Learned estimates of DFT results for materials that may not exist.

Ca2Hf3O8 (C2/m), sodium interstitial by an ML model of the study of a defect (r²SCAN, against HSE06's band edges) (remark: further charges may be stable) → defect formation energy E_f (E_F at midgap, most favorable chemical potentials) -0.9 eV
(Nb0.58Ta0.42)2O5 glass by ML-r²SCAN with HSE06's shift (remark: a learned potential made the glass; this method failed a lab check) → estimated Tauc band gap 4.2 eV
RbH (Fm-3m), calcium at the rubidium position by ML-HSE06 (remark: further charges may be stable) → (0/+) charge transition level above the VBM 3.9 eV
MgCdS2 (Pcca) by ML-r²SCAN and r²SCAN+rVV10 → static relative permittivity 8